Properties predicted by machine learning for possibly hypothetical materials (not simulated directly)

Ga2O3(100) (β-gallia structure)/Zn(0001) interface by ML-r²SCAN+rVV10 (remark: this method failed a lab check) → separation work 0.5 J m-2
Sr-terminated SrVO3(001) (cubic perovskite structure)/Mo(110) interface by ML-r²SCAN+rVV10 (remark: this method failed a lab check) → separation work 1.3 J m-2